Estimates for ideal, clean interfaces

We ran estimated r²SCAN+rVV10 on Ir2P(110) with a Ti2O3(01-12) overlayer and found that its work of separation is 2.24 J/m2.

When Ge(100) with a NiSb(0001) overlayer is calculated with estimated r²SCAN+rVV10 (remark: this method failed a lab check: work of separation), the work of separation is 2.82 J/m2.

We ran estimated r²SCAN+rVV10 on NbTe2(20-1) with a ThNi2(10-10) overlayer and found that its work of separation is 2 J/m2.

When ZrSi2(001) with a Mo2B(101) overlayer is calculated with estimated r²SCAN+rVV10, the work of separation is 3.97 J/m2.

When hexagonal La(0001) with an Al(111) overlayer is calculated with estimated r²SCAN+rVV10, the work of separation is 2.19 J/m2.

When FeNi3(110) with a HoMg(110) overlayer is calculated with estimated r²SCAN+rVV10, the work of separation is 3.49 J/m2.

We ran estimated r²SCAN+rVV10 on the Li(110)–AlF3(11−20) interface (remark: this method failed a lab check: a work of adhesion's change between two substrates) and found that its work of separation is 0.98 J/m2.

We ran estimated r²SCAN+rVV10 on Sr2Sn(001) with a NbRh3(100) overlayer (remark: this method failed a lab check: work of separation) and found that its work of separation is 2.49 J/m2.

When NbSi2(0001) with a ZrB2(10-11) overlayer is calculated with estimated r²SCAN+rVV10, the work of separation is 3.52 J/m2.

When Sr2Ta2O7(010) with a V3Sn(110) overlayer is calculated with estimated r²SCAN+rVV10 (remark: this method failed a lab check: work of separation), the work of separation is 2.13 J/m2.

When Ti2GaC(0001) with a Pd3S(001) overlayer is calculated with estimated r²SCAN+rVV10, the work of separation is 4.45 J/m2.

When MgGeAs2(110) with a ScPt(110) overlayer is calculated with estimated r²SCAN+rVV10 (remark: this method failed a lab check: work of separation), the work of separation is 1.85 J/m2.

When BaMoO3(110) with a NdPt2(110) overlayer is calculated with estimated r²SCAN+rVV10, the work of separation is 2.17 J/m2.

When La2BiO2(103) with a Rh2P(100) overlayer is calculated with estimated r²SCAN+rVV10, the work of separation is 2.39 J/m2.

When Mo5Si3(110) with a V(100) overlayer is calculated with estimated r²SCAN+rVV10, the work of separation is 4.45 J/m2.

When Ag2BaS2(0001) with a BaAg5(10-10) overlayer is calculated with estimated r²SCAN+rVV10 (remark: this method failed a lab check: work of separation), the work of separation is 1.42 J/m2.

When monoclinic HfO2(11-1) with an AuSn4(010) overlayer is calculated with estimated r²SCAN+rVV10 (remark: this method failed a lab check: work of separation), the work of separation is 0.6 J/m2.

When Ba2Nb5O9(001) with a Cs(110) overlayer is calculated with estimated r²SCAN+rVV10, the work of separation is 0.78 J/m2.

When KTbS2(10-14) with a RbIO3(11-20) overlayer is calculated with estimated r²SCAN+rVV10, the work of separation is 0.44 J/m2.

We ran estimated r²SCAN+rVV10 on hexagonal Co(10-10) with a Zr2InN(10-10) overlayer and found that its work of separation is 2.27 J/m2.

We ran estimated r²SCAN+rVV10 on the Rh(001)–LiGaO2(010) interface (remark: this method failed a lab check: a work of adhesion's change between two substrates) and found that its work of separation is 1.78 J/m2.

We ran estimated r²SCAN+rVV10 on CuS(0001) with a Sn(110) overlayer and found that its work of separation is 1.08 J/m2.

We ran estimated r²SCAN+rVV10 on the Ca(001)–OsO2(101) interface (remark: this method has passed no lab check, and failed one on pairs that react) and found that its work of separation is 2.95 J/m2.

When Au(111) with a HfN(100) overlayer is calculated with estimated r²SCAN+rVV10, the work of separation is 2.44 J/m2.

We ran estimated r²SCAN+rVV10 on hexagonal CdS(10-10) with a Rb2SnCl6(111) overlayer and found that its work of separation is 0.26 J/m2.

When α-W(100) with a MnBi(10-10) overlayer is calculated with estimated r²SCAN+rVV10, the work of separation is 3.02 J/m2.

We ran estimated r²SCAN+rVV10 on Ag2ZnSiO4(010) with a PtSi(011) overlayer (remark: this method failed a lab check: work of separation) and found that its work of separation is 2.41 J/m2.

We ran estimated r²SCAN+rVV10 on Pnma IrSi(101) on Pm-3m TmTl(100) and found that its work of separation is 3.56 J/m2.

We ran estimated r²SCAN+rVV10 on the TiN(001)–VC(001) interface (remark: this method has passed no lab check, and failed one on pairs that react) and found that its work of separation is 1.51 J/m2.

We ran estimated r²SCAN+rVV10 on NaCl(110) with a KH(110) overlayer and found that its work of separation is 0.75 J/m2.

We ran estimated r²SCAN+rVV10 on Fm-3m Rh2P(110) on Ibam SiS2(100) (remark: this method failed a lab check: work of separation) and found that its work of separation is 0.43 J/m2.

When ZnF2(110) with a V3S(100) overlayer is calculated with estimated r²SCAN+rVV10 (remark: this method failed a lab check: work of separation), the work of separation is 1.63 J/m2.